Within ML-r2SCAN with HSE06's shift, amorphous Ge61Sb7Mg6Te26 (remark: a learned potential made the glass; this method failed a lab check) is found to have a predicted Tauc gap energy E_T of 0.4 eV.

A cobalt atom occupying a mercury lattice site in Hg₂P₂O₇·2H₂O (space group P1̄, no. 2) was studied in ML-r2SCAN with HSE06 band edges (remark: further charges may be stable), where its (0/1−) defect level above the top of the valence band equals 3.9 eV.